At the ML-DFT (r2SCAN) level, Pt<sub>3</sub>Cu<sub>2</sub>Au<sub>3</sub>B (space group P-62m) shows a resistivity times mean free path along best axis of 11.5 ×10⁻¹⁶ Ω m².